Predictions of a model fitted to DFT (not simulated directly).

compound	symmetry	system	functional	remark	result
Zr3Cu4Si2 in contact with BP(110)	-	-	ML-r2SCAN with HSE06 band edges	this method failed a lab check	electron barrier 1.23 eV
Zn2Cr5(PO4)6	P-1, #2	-	ML-r2SCAN+U	-	energy of formation -2.37 eV/atom
SrZr0.25Sn0.75O3/LaGa0.25Sc0.75O3 on LaScO3(001)	-	-	an ML model of a dielectric-dependent hybrid with spin–orbit coupling	this method failed a lab check	electron barrier from the first layer into the second 1.58 eV
RbCdSbSe3	P2_1/c, #14	neutral selenium-site vacancy (V_Se), in the selenium-rich limit	ML-r2SCAN+rVV10	-	defect formation energy 1.87 eV
amorphous tantalum silicon aluminum oxide (Si/(Ta+Si+Al) = 0.1, Al/(Ta+Si+Al) = 0.09)	-	-	ML-r2SCAN with HSE06's shift	a learned potential made the glass; this method failed a lab check	predicted Tauc gap 4.77 eV
Ca2CuGe	P-1, #2	-	ML-DFT-r2SCAN	-	plasma frequency 2.32 eV
amorphous titanium silicon lanthanum oxide (Si/(Ti+Si+La) = 0.33, La/(Ti+Si+La) = 0.12)	-	-	ML-DFT-r2SCAN	a learned potential made the glass	formation energy -3.05 eV/atom
monolayer α-In2Se3 (octahedral In down) in contact with NiTe2	-	-	ML-r2SCAN+rVV10	-	unrelaxed work of separation 0.32 J/m²
Li2Ta4O11	R-3c, #167	-	ML-r2SCANh	without LO-TO splitting	top optical phonon 938 cm-1
TbScSe3(010) surface	Pnma, #62	-	ML-DFT-r2SCAN	4f levels left out	ionization energy 5.83 eV
Re5SiN6	C2	(111) surface	ML-DFT-r2SCAN	-	surface energy 2.22 J/m2
La6Cu2Au	Immm, #71	-	ML-DFT-r2SCAN	-	energy of formation -0.23 eV/atom
Ti9Mn8Nb46TlMo8Au	Cmc21	-	ML-DFT-r2SCAN	-	bulk modulus 163 GPa
RuSbTe(010) surface	P2_1/c, #14	from the bulk band edges	ML-DFT-HSE06	-	ionization energy 5.23 eV
Ba2NdTaO6	C2/m	-	ML-DFT-HSE06	-	electronic permittivity 4.08
(Al,Tc)O_x-inserted amorphous SiO2/HfO2 (inserted cations: 75% Al, 25% Tc)	-	-	ML-DFT-r2SCAN	a learned potential made the glass; this method failed a lab check; the HfO2 is largely crystalline	threshold shift 0.041 V
Y2P2O7(01-1) surface	P-1, #2	from the bulk band edges	ML-DFT-HSE06	-	ionization energy 7.26 eV
NbN on 6H-SiC(000-1)	-	-	ML-r2SCAN with HSE06 band edges	this method failed a lab check	electron barrier 1.09 eV
Ca2MgO3	P-3m1, #164	fluorine incorporated on the oxygen sublattice (F_O)	ML-DFT-HSE06	further charges may be stable	transition level above valence band (+1/0) 5.68 eV
BaYAgSe3	Cmcm	Mg on Y's site	ML-DD-RSH-CAM	further charges may be stable	transition level above valence band (0/-1) 0.12 eV
Sr5O8	P2_1/c, #14	-	ML-r2SCAN+rVV10	-	mean lattice thermal conductivity with one isotope of each element at 300 K by the Boltzmann equation in r2SCAN 2.25 W/(m K)
amorphous aluminum silicon titanium oxide (Si/(Al+Si+Ti) = 0.14, Ti/(Al+Si+Ti) = 0.05)	-	-	ML-DFT-HSE06	a learned potential made the glass	predicted gap with tail states 4.61 eV
TiW(100) [bcc (100)]/SrMg2N2(10-11) Schottky contact	-	-	ML-r2SCAN+rVV10 with HSE06 band edges	this method failed a lab check	electron barrier 0.54 eV
LiBiWMoO8	C2, #5	-	ML-r2SCAN+rVV10	-	predicted band gap 2.77 eV